Estimates, from a fitted model

Each compound, then its ML-estimated band gap [eV]
K0.8Fe1.6Se1.96Te0.04, 0.57
PtSeS, 0.85
Tl₂CdSnSe₄, 1.21
Bi₀.₈₃Sb₁.₁₇Te₂S, 0.31
KNaMnO₂, 2.83
RbPbSO₃F, 3.94
Na₂KB₃Ge₁₂O₃₀, 4.87
In₂S₂.₈₅Te₀.₁₅, 2.00
Nd₀.₁₅Y₁.₈₅AlCrO₆, 3.65
SrLi₂Se₄Ge, 2.54
Tl₂BPS₅, 2.59
LiZnHgBiTe₄, 0.65
Al₂Ag₂SnS₆, 2.37
Sm₂Br₃ (C2/m), 0.67
HgRh2Se4, 0.69
Er(CuS)₃, 1.65
TbAgS₂ (I4₁md), 2.10
CrO₀.₂Cl₂.₈ (C2/m), 2.10
In2Co0.8Ni0.2S4, 1.31
POsS₀.₉₄Se₀.₀₆, 1.36
SrFe2S4, 0.73
NaSb(SO₄)₂, 4.60
Ca₀.₉₂Sn₀.₀₈Te, 2.87
LiAlP2Se0.6S5.4, 3.22
CsCeBi₁₆Te₁₄S₁₂, 0.30
K₂.₃Na₀.₇BP₂, 2.24
YGaBiClO₄, 2.95
Bi2Se0.3S2.7, 0.99
Cl₆K₂NaY (Fm3̄m), 6.59
Sr₂GdInTe₅, 1.39
Sr2Ru2O7, 0.23
KRuH₄ClO₆, 2.31